Estimates for ideal, clean interfaces

formula  theory  remark  work of separation [J/m2]
Im-3m Li (111)/Pm-3m PrB$_6$ (111)  ML-estimated r²SCAN+rVV10  -  1.55
Fm-3m LaBi(100) on Pm-3m YAg(100)  ML-estimated r²SCAN+rVV10  -  1.63
Pa-3 PdAs$_2$ (110)/Pm-3m YbHg (110)  ML-estimated r²SCAN+rVV10  -  2.29
Hf (0001) coating on tetragonal zirconia-type HfO$_2$ (001)  ML-estimated r²SCAN+rVV10  this method failed a lab check: a work of adhesion's change between two substrates  2.42
P6/mmm MgB$_2$ (10-10)/Fm-3m Rb$_2$Te (111)  ML-estimated r²SCAN+rVV10  this method failed a lab check: work of separation  0.66
F-43m InSb (100)/P2$_1$3 RuSi (100)  ML-estimated r²SCAN+rVV10  -  1.89
C2/m Pt$_3$Si (110)/I4/mcm Mo$_5$Ge$_3$ (101)  ML-estimated r²SCAN+rVV10  -  3.62
P6$_3$/mmc MnAs (10-10)/I4/mcm Cr$_5$B$_3$ (101)  ML-estimated r²SCAN+rVV10  -  3.36
P6/mmm LaGa$_2$ (10-12)/Fm-3m SnF$_3$ (100)  ML-estimated r²SCAN+rVV10  this method failed a lab check: work of separation  3.05
I4/mcm Ta$_2$Ni (110)/P6$_3$/mmc Co (0001)  ML-estimated r²SCAN+rVV10  -  5.13
Imm2 Cu$_2$GeTe$_3$ (010)/P4$_2$/ncm AuBr (001)  ML-estimated r²SCAN+rVV10  this method failed a lab check: work of separation  0.2
P-3m1 TiTe$_2$ (0001)/P4/mbm Hf$_3$Ge$_2$ (110)  ML-estimated r²SCAN+rVV10  -  1.6
Pm-3m FeCo (110)/Pmc2$_1$ ScAlN$_2$ (110) [wurtzite (10-10)]  ML-estimated r²SCAN+rVV10  this method failed a lab check: work of separation  2.24
Ni (111) coating on ZnF$_2$ (110)  ML-estimated r²SCAN+rVV10  this method failed a lab check: a work of adhesion's change between two substrates  0.83
Fm-3m Cu(100) on P4/nmm AgLaOS(001)  ML-estimated r²SCAN+rVV10  this method failed a lab check: work of separation  1.84
Pnma Ni$_2$Ge (100)/Fd-3m LuRh$_2$ (110)  ML-estimated r²SCAN+rVV10  -  3.46
P2$_1$/c Pt$_5$Se$_4$ (001)/P2$_1$3 OsSi (110)  ML-estimated r²SCAN+rVV10  this method failed a lab check: work of separation  2.19
F-43m CdSe(110) on I-42d AgGaSe2(103)  ML-estimated r²SCAN+rVV10  -  0.41
Fm-3m Cu(110) on F-43m ZnS(111)A  ML-estimated r²SCAN+rVV10  this method failed a lab check: work of separation  1.39
Sr (111) coating on NbC (110)  ML-estimated r²SCAN+rVV10  this method has passed no lab check, and failed one on pairs that react  2.45
P63/mmc Co(10-11) on I41/amd TaBO4(110)  ML-estimated r²SCAN+rVV10  this method failed a lab check: work of separation  1.36
Pm-3m PrCd(110) on P42/mnm RuO2(100)  ML-estimated r²SCAN+rVV10  -  4.09
Fm-3m Ag (100)/Pm-3m CsAu (110)  ML-estimated r²SCAN+rVV10  this method failed a lab check: work of separation  0.99
P6$_3$/mmc NiAs (10-10)/P3$_1$21 Te (10-10)  ML-estimated r²SCAN+rVV10  this method failed a lab check: work of separation  0.46